Estimated by a model fitted to DFT

ML-estimated r2SCAN+rVV10 predicts that monoclinic BiVO4(11-1) deposited on Nb2O5(001) has an ideal work of separation of 0.9 J/m².
ML-estimated r2SCAN+rVV10 predicts that the CuAu(101)/Sc2O3(110) interface (remark: this method failed a lab check: a work of adhesion's change between two substrates) has an ideal work of separation of 1 J/m².
ML-estimated r2SCAN+rVV10 gives Pd3Sn(111) deposited on Rb2P3(001) (remark: this method failed a lab check: work of separation) an ideal work of separation of 0.6 J/m².
ML-estimated r2SCAN+rVV10 predicts that Ir(100) deposited on PdSe2(001) (remark: this method failed a lab check: work of separation) has an ideal work of separation of 2.2 J/m².
ML-estimated r2SCAN+rVV10 gives the Y(0001)/LaAlO3(10−10) interface (remark: this method failed a lab check: a work of adhesion's change between two substrates) an ideal work of separation of 1.9 J/m².
ML-estimated r2SCAN+rVV10 predicts that ilmenite-type CaSnO3(01-12) deposited on K2Se(111) has an ideal work of separation of 0.5 J/m².
ML-estimated r2SCAN+rVV10 gives bcc W(110) deposited on Cu3NbSe4(100) (remark: this method failed a lab check: work of separation) an ideal work of separation of 1.8 J/m².
ML-estimated r2SCAN+rVV10 gives the Ir(001)/MoSi2(101) interface (remark: this method has passed no lab check, and failed one on pairs that react) an ideal work of separation of 5.1 J/m².
ML-estimated r2SCAN+rVV10 predicts that LaMg3(110) deposited on Nb2GaC(0001) has an ideal work of separation of 2.9 J/m².
ML-estimated r2SCAN+rVV10 gives ZrSi(001) deposited on SrMoO4(112) (remark: this method failed a lab check: work of separation) an ideal work of separation of 1.1 J/m².
ML-estimated r2SCAN+rVV10 gives CaCl2(010) deposited on cubic CsPbBr3(100) an ideal work of separation of 0.4 J/m².
ML-estimated r2SCAN+rVV10 gives MoGe2(001) deposited on InS(010) (remark: this method failed a lab check: work of separation) an ideal work of separation of 1.8 J/m².
ML-estimated r2SCAN+rVV10 gives Al(111) on W-ended WC(0001) (tungsten carbide structure) (remark: this method has passed no lab check, and failed one on pairs that react) an ideal work of separation of 4.4 J/m².
ML-estimated r2SCAN+rVV10 predicts that Nb2GaC(0001) deposited on YB12(111) has an ideal work of separation of 8.2 J/m².
ML-estimated r2SCAN+rVV10 gives ZrPtGe(100) deposited on LaMg(100) an ideal work of separation of 3.2 J/m².
ML-estimated r2SCAN+rVV10 gives ScNi2(110) deposited on cubic CuI(110) (remark: this method failed a lab check: work of separation) an ideal work of separation of 1.8 J/m².
ML-estimated r2SCAN+rVV10 gives TmIn3(100) deposited on Ga4GeO8(201) (remark: this method failed a lab check: work of separation) an ideal work of separation of 1.9 J/m².
ML-estimated r2SCAN+rVV10 gives W2C(111) deposited on Sr3GeO(010) (remark: this method failed a lab check: work of separation) an ideal work of separation of 2 J/m².
ML-estimated r2SCAN+rVV10 predicts that Im-3m Mo(110) on Pbam Ru5Si3(010) has an ideal work of separation of 4.9 J/m².
ML-estimated r2SCAN+rVV10 gives R-3m As(0001) on Pnma NiSi(011) an ideal work of separation of 1.1 J/m².
ML-estimated r2SCAN+rVV10 predicts that Mo2N(100) deposited on Pt(110) has an ideal work of separation of 4 J/m².
ML-estimated r2SCAN+rVV10 predicts that ErAs(100) deposited on NdN(100) (remark: this method failed a lab check: work of separation) has an ideal work of separation of 1.1 J/m².
ML-estimated r2SCAN+rVV10 gives MoB2(01-12) deposited on PdGe(011) an ideal work of separation of 2.5 J/m².
ML-estimated r2SCAN+rVV10 gives HfH2(101) deposited on TaNi2(001) an ideal work of separation of 3.5 J/m².
ML-estimated r2SCAN+rVV10 predicts that TiRe(110) deposited on BiFeO3(11-20) (remark: this method failed a lab check: work of separation) has an ideal work of separation of 3.8 J/m².
ML-estimated r2SCAN+rVV10 predicts that FeGa3(101) deposited on Zn2SnO4(010) [spinel (110)] has an ideal work of separation of 3.1 J/m².
ML-estimated r2SCAN+rVV10 predicts that Rh(100) deposited on LiO(0001) (remark: this method failed a lab check: work of separation) has an ideal work of separation of 1.1 J/m².
ML-estimated r2SCAN+rVV10 predicts that Sr(10-10) deposited on NdGa2(0001) has an ideal work of separation of 1.9 J/m².
ML-estimated r2SCAN+rVV10 predicts that P63/mmc Hf(10-10) on R-3m RbLaO2(0001) (remark: this method failed a lab check: work of separation) has an ideal work of separation of 0.3 J/m².
ML-estimated r2SCAN+rVV10 predicts that V(110) deposited on Ba2ZnSb2(110) (remark: this method failed a lab check: work of separation) has an ideal work of separation of 1.3 J/m².
ML-estimated r2SCAN+rVV10 predicts that Pd2B(101) deposited on Ag2SO4(001) (remark: this method failed a lab check: work of separation) has an ideal work of separation of 1.2 J/m².
ML-estimated r2SCAN+rVV10 gives Pt3Te4(0001) deposited on GdTaO4(010) (remark: this method failed a lab check: work of separation) an ideal work of separation of 0.4 J/m².